film of full-Heusler Co2MnSn (100) on cubic MgPd (110) | ML-r2SCAN+rVV10 | work function difference (film minus the substrate): 0.1 eV